Calculated results with some random noise added

| Crystal | Symmetry | Case | Theory | Remark | Result |
|---|---|---|---|---|---|
| cubic magnesium oxide (MgO) | Fm-3m | vacancy-titanium pair (Va_Mg–Ti_Mg) | approximate HSE06 | - | E_bind (positive means attraction) for Fermi energy at the conduction band edge 0.11 eV |
| 2H-AlN | - | scandium-germanium pair (Sc_Al–Ge_Al) | approximate HSE06 | - | E_bind (positive means attraction) for Ge_Al^{1-} + Sc_Al^{0} ⇌ (Ge_Al-Sc_Al)^{1-} 0.14 eV |
| diamond-cubic Ge | Fd-3m | In on Ge's site next to interstitial H | approximate HSE06 | - | E_bind (positive means attraction) for neutral pair from neutral constituents 1.5 eV |
| wurtzite OZn | - | fluorine-aluminum pair (F_O–Al_Zn) | approximate HSE06 | - | E_bind (positive means attraction) for neutral pair from neutral constituents -0.9 eV |
| CaF2 | Fm-3m | La on Ca's site next to O on F's site | approximate HSE06 | - | E_bind (positive means attraction) for neutral pair from neutral constituents 5.93 eV |
| monoclinic hafnium zirconium oxide (HfZrO4) | Pc | hydrogen-aluminum pair (H_i–Al_Hf), ordered mixed crystal | approximate HSE06 | - | E_bind (positive means attraction) for Fermi energy at the conduction band edge -0.1 eV |
| monoclinic HfO2 | P21/c | nitrogen-titanium pair (N_i–Ti_Hf) | approximate HSE06 | Ti_Hf–N_i can rearrange into a lower defect; N_i can rearrange into a lower defect | E_bind (positive means attraction) for Fermi energy at mid-gap 0.59 eV |
| zinc-blende AsGa | - | vacancy-zinc pair (Va_Ga–Zn_Ga) | approximate HSE06 | Zn_Ga–v_Ga can rearrange into a lower defect; v_Ga can rearrange into a lower defect | E_bind (positive means attraction) for Zn_Ga^{1-} + Va_Ga^{2-} ⇌ (Zn_Ga-Va_Ga)^{3-} -0.23 eV |
| cubic O3Y2 | Ia-3 | silicon-hafnium pair (Si_Y–Hf_Y) | approximate HSE06 | - | E_bind (positive means attraction) for Hf_Y^{1+} + Si_Y^{1-} ⇌ (Hf_Y-Si_Y)^{0} 0.41 eV |
| monoclinic O2Zr | P21/c | nitrogen-lanthanum pair (N_O–La_Zr) | approximate HSE06 | - | E_bind (positive means attraction) for La_Zr^{1-} + N_O^{2+} ⇌ (La_Zr-N_O)^{1+} 0.5 eV |
| 4H-CSi | P63mc | nitrogen-magnesium pair (N_C–Mg_Si) | approximate HSE06 | - | E_bind (positive means attraction) for Fermi energy at the valence band edge 0.96 eV |
| bixbyite In2O3 | Ia-3 | titanium-silicon pair (Ti_In–Si_In) | approximate HSE06 | - | E_bind (positive means attraction) for Si_In^{1+} + Ti_In^{1+} ⇌ (Si_In-Ti_In)^{2+} -0.13 eV |
| 2H-MoS2 | P63/mmc | Re on Mo's site next to Se on S's site | approximate HSE06 | the donor level of Re_Mo is probably too deep | E_bind (positive means attraction) for Re_Mo^{1+} + Se_S^{0} ⇌ (Re_Mo-Se_S)^{1+} 0.36 eV |
| cubic Sc2O3 | Ia-3 | Al on Sc's site next to Al on Sc's site | approximate HSE06 | - | E_bind (positive means attraction) for neutral pair from neutral constituents -0.21 eV |
| wurtzite GaN | - | carbon-boron pair (C_Ga–B_Ga) | approximate HSE06 | - | E_bind (positive means attraction) for neutral pair from neutral constituents 0.83 eV |
| α-Al2O3 | R-3c | vacancy-vacancy pair (Va_O–Va_Al) | approximate HSE06 | v_Al can rearrange into a lower defect | E_bind (positive means attraction) for Va_Al^{1-} + Va_O^{2+} ⇌ (Va_Al-Va_O)^{1+} 2.57 eV |
| monoclinic indium gallium zinc oxide (InGaZnO4) | P2/m | fluorine-tungsten pair (F_i–W_In), ordered mixed crystal | approximate HSE06 | W_In(+3) may not be converged; F_i can rearrange into a lower defect | E_bind (positive means attraction) for W_In^{3+} + F_i^{1-} ⇌ (W_In-F_i)^{2+} 1.72 eV |
| quartz-type GeO2 | - | nitrogen-hafnium pair (N_O–Hf_Ge) | approximate HSE06 | - | E_bind (positive means attraction) for Fermi energy at the conduction band edge -0.49 eV |
| zinc-blende SeZn | - | vacancy-lithium pair (Va_Se–Li_Zn) | approximate HSE06 | - | E_bind (positive means attraction) for Li_Zn^{1-} + Va_Se^{2+} ⇌ (Li_Zn-Va_Se)^{1+} 0.77 eV |
| β-Si3N4 | P63/m | Si on N's site next to Si on N's site | approximate HSE06 | - | E_bind (positive means attraction) for neutral pair from neutral constituents 4.7 eV |
| diamond cubic Si | Fd-3m | zinc-germanium pair (Zn_Si–Ge_Si) | approximate HSE06 | - | E_bind (positive means attraction) for neutral pair from neutral constituents -0.16 eV |
| β-Ga2O3 | C2/m | lithium-aluminum pair (Li_i–Al_Ga) | approximate HSE06 | - | E_bind (positive means attraction) for Al_Ga^{0} + Li_i^{1+} ⇌ (Al_Ga-Li_i)^{1+} 0.13 eV |
| CuAu-type As2GaIn | - | vacancy-silicon pair (Va_Ga–Si_Ga), ordered mixed crystal | approximate HSE06 | Si_Ga–v_Ga(-2) can rearrange into a lower defect; Si_Ga–v_Ga can rearrange into a lower defect; v_Ga can rearrange into a lower defect | E_bind (positive means attraction) for Si_Ga^{1+} + Va_Ga^{3-} ⇌ (Si_Ga-Va_Ga)^{2-} 1.1 eV |
| cubic AsB | F-43m | beryllium-beryllium pair (Be_B–Be_B) | approximate HSE06 | - | E_bind (positive means attraction) for Fermi energy at mid-gap -0.22 eV |
| α-OSn | - | sodium-gallium pair (Na_Sn–Ga_Sn) | approximate HSE06 | - | E_bind (positive means attraction) for neutral pair from neutral constituents 0.21 eV |
| h-BN | P63/mmc | vacancy-carbon pair (Va_B–C_B) | approximate HSE06 | v_B can rearrange into a lower defect | E_bind (positive means attraction) for C_B^{0} + Va_B^{2-} ⇌ (C_B-Va_B)^{2-} 2.94 eV |
| zinc-blende InP | F-43m | S on P's site next to S on P's site | approximate HSE06 | - | E_bind (positive means attraction) for S_P^{1+} + S_P^{1+} ⇌ (S_P-S_P)^{2+} -0.3 eV |
| zinc-blende AlAs | F-43m | Te on As's site next to a vacancy of Al | approximate HSE06 | v_Al can rearrange into a lower defect | E_bind (positive means attraction) for Te_As^{1+} + Va_Al^{2-} ⇌ (Te_As-Va_Al)^{1-} 1.47 eV |
| zircon (O4SiZr) | - | aluminum-aluminum pair (Al_Si–Al_Si) | approximate HSE06 | - | E_bind (positive means attraction) for neutral pair from neutral constituents 0.9 eV |
| alpha-quartz O2Si | P3221 | nitrogen-boron pair (N_O–B_Si) | approximate HSE06 | B_Si–N_O(+2) has rearranged away from the named sites; the host may rearrange around B_Si–N_O(+2) | E_bind (positive means attraction) for B_Si^{1+} + N_O^{1+} ⇌ (B_Si-N_O)^{2+} 2.37 eV |
| cubic diamond (C) | - | sulfur-sulfur pair (S_C–S_C) | approximate HSE06 | - | E_bind (positive means attraction) for Fermi energy at the conduction band edge 3.35 eV |
| tungstenite (S2W) | P63/mmc | molybdenum-chlorine pair (Mo_W–Cl_S) | approximate HSE06 | - | E_bind (positive means attraction) for Cl_S^{0} + Mo_W^{0} ⇌ (Cl_S-Mo_W)^{0} 0.21 eV |